ML-r2SCAN+rVV10 gives rutile-type RuO₂(101) grown on orthorhombic TiGe₂(111) a shortest distance across of 1.8 Å.
ML-r²SCAN gives MgYbP₂₄C₄ (space group Imm2, orthorhombic) a cohesive energy of 4.0 eV/atom.
ML-r²SCAN gives Sc3PbB (space group Pm-3m) a rms Fermi velocity of 2.8 ×10⁵ m/s.
ML-r2SCAN+U gives Al₃CoSr₂O₈ (space group P2₁, monoclinic) a zero point energy of 75 meV/atom.
ML-r²SCAN gives Cs3Na6Sn3Te13Au5 (space group Ibam) a vibrational free energy (200 K) of -31 meV/atom.
ML-r2SCAN+U gives PbYbMnO₆ (space group P4₂nm, tetragonal) a largest spin moment within a sphere of 2.6 μB.
ML-r²SCAN gives Au₁₂Ca₂₁Sr₃N₇F (space group P2₁/m, monoclinic) a rms Fermi velocity of 3.2 ×10⁵ m/s.
ML-r²SCAN predicts that Al₉Ir₂Y (space group I4₁/amd, tetragonal) has a reflectance (550 nm) of 57 %.